Properties predicted by machine learning for possibly hypothetical materials (not calculations):

| Formula | Symmetry | Theory | Stiffness matrix element C13 [GPa] |
|---|---|---|---|
| YNi2Si2 | No. 57 | ML-DFT (r2SCAN) | 99 |
| SrMgSeS | No. 160 | ML-r2SCAN+rVV10 | 32 |
| MgWZn6 | No. 25 | ML-DFT (r2SCAN) | 70 |
| SrInPt2Ge2 | No. 164 | ML-DFT (r2SCAN) | 49 |
| Mn3V2FeAsO12 | C2/m | ML-r2SCAN+U+rVV10 | 86 |
| Mn7Al20Fe5Cu7Ru | No. 186 | ML-DFT (r2SCAN) | 56 |
| CaGa3Sc4 | No. 123 | ML-DFT (r2SCAN) | 49 |
| BaMnGe | P4/nmm | ML-DFT (r2SCAN) | 20 |